Properties predicted by machine learning for materials that may not exist (not calculations)

crystal & space group & theory & result \\
\hline
BaY2TiSi2O10 & C2 & ML-r2SCAN & electronic contribution to the dielectric constant 3.65 \\
TmSO₃Cl & Pnma & ML-r2SCAN & electronic contribution to the dielectric constant 2.95 \\
ordered Cs₂Te₁.₅S₁.₅ & P2₁ & ML-r2SCAN and r2SCAN+rVV10 & electronic contribution to the dielectric constant 5.39 \\
Cd₂MgGeTe₂Se₂ & R3m & ML-r2SCAN & clamped-ion permittivity ε∞ computed with the r2SCAN functional 9.5 \\
Ba2GeSe4 & P21/m & ML-r2SCAN & clamped-ion permittivity ε∞ computed with the r2SCAN functional 5.47 \\
MnSbF₄ & I4₁/amd & ML-r2SCAN+U and HSE06 & electronic contribution to the dielectric constant 4.17 \\
TaI₃ & C2/m & ML-HSE06 & electronic contribution to the dielectric constant 6.25 \\
ZrHf₁₁Gd₄O₃₀ & Amm2 & ML-r2SCAN & clamped-ion permittivity ε∞ computed with the r2SCAN functional 4.46 \\
Be₇MgSi₈P₁₆ & C2 & ML-r2SCAN & clamped-ion permittivity ε∞ computed with the r2SCAN functional 8.6 \\
KMn₂O₉HSi₂ & P2₁/m & ML-HSE06 & electronic contribution to the dielectric constant 3.32 \\
LiRb₂O₂ & P2₁/c & ML-HSE06 & electronic contribution to the dielectric constant 2.73 \\
NaAlF6 & R-3 & ML-r2SCAN and HSE06 & electronic contribution to the dielectric constant 1.86 \\
Yb₃B₅O₁₂ & Pmna & ML-r2SCAN & clamped-ion permittivity ε∞ computed with the r2SCAN functional 3.73 \\
Y₂KPTe₂ & P3̄m1 & ML-r2SCAN and r2SCAN+rVV10 & electronic contribution to the dielectric constant 7.64 \\
Ag2Sc2ZrS6 & P-31m & ML-r2SCAN and r2SCAN+rVV10 & electronic contribution to the dielectric constant 8.6 \\
In₂KAs₃ & R3̄m & ML-r2SCAN and r2SCAN+rVV10 & electronic contribution to the dielectric constant 10.4 \\
CdThTeO6 & P-31c & ML-r2SCAN & clamped-ion permittivity ε∞ computed with the r2SCAN functional 3.96 \\
SrTiAs₂O₈ & Pba2 & ML-r2SCAN+U and HSE06 & electronic contribution to the dielectric constant 3.32 \\
Sr₆GeO₈ & Fm3̄m & ML-r2SCAN & clamped-ion permittivity ε∞ computed with the r2SCAN functional 3.38 \\
O (oxygen) & I422 & ML-r2SCAN & clamped-ion permittivity ε∞ computed with the r2SCAN functional 2.77 \\
Hf3Sn2S8 & Pbam & ML-r2SCAN+rVV10 and HSE06 & electronic contribution to the dielectric constant 7.69 \\
Rb₂CoSe₂O₆ & F4̄3m & ML-r2SCAN & electronic contribution to the dielectric constant 3.09 \\
AgAuFe2S4 & I-4 & ML-HSE06 & electronic contribution to the dielectric constant 9.2 \\
AcLaN₂ & Cm & ML-HSE06 & electronic contribution to the dielectric constant 7.34 \\